Estimates, from a fitted model

# ML-estimated average volume per atom [Å³/atom]; ML-estimated thermal expansion coefficient α [10⁻⁶/K]; ML-estimated Young's modulus [gigapascals]; ML-estimated Debye temperature θ_D [K]
Ru2CS 12.44 8.5 217 385
SrSiGe3 22.0 14.0 86 305
RbAs2HO6 14.08 19.0 60 326
SmSiPd3 16.91 12.5 130 254
InGdSr2O6 14.70 10.0 142 385
Na2SrTiO4 14.07 15.2 96 446
FeAsNi 12.72 15.4 127 309
GaLi2Sr2P3O12 11.95 13.7 100 479
NiH12SeO10 8.95 26.2 34.4 374
Al2AsS2 20.1 11.1 78 350
Al8Mn4Hf 14.68 13.1 198 484
InCdRb2 45.4 37.9 12.2 109
Ca2NiKAs4HO2 19.26 18.3 59 242
triclinic Na2H6PtC4P4S3 (P-1) 16.29 24.3 20.3 221
CrTbP3 16.68 10.9 166 423
B16H8O4Cl3Se12 18.07 20.4 19.0 198
CoTiZrO5 11.47 8.8 192 532
CaP2 20.9 12.8 80 401
Ce4Se3O10F6 14.60 13.4 90 330
Ta6HI11 32.4 22.0 26.4 114
Cs3SbF8 20.6 31.5 20.1 163
Cu3B2Se6O18 13.09 15.0 54 307
MnRb4Cl6 31.2 31.3 24.0 189
I2O4PtS2 22.6 21.9 22.2 149